Machine-learning estimates, not calculations

* In₂O₃(01−12) (corundum structure)–Ta(110) interface: ML-r²SCAN+rVV10 (remark: this method failed a lab check: a work of adhesion's change between two substrates) ideal work of separation 3.67 J/m^2
* cubic Ag(100) on tetragonal BaCu₂O₂(001): ML-r²SCAN+rVV10 (remark: this method failed a lab check: work of separation) ideal work of separation 1.14 J/m^2